(1 0 2)-oriented tetragonal La₅Ag₃ surface (#123) / ML-DFT (r2SCAN) / surface energy: 0.80 J/m²
glassy TaAlSiOx (Ta:Al:Si = 40:40:20) / an ML model of a learned potential / density: 4.65 g/cm³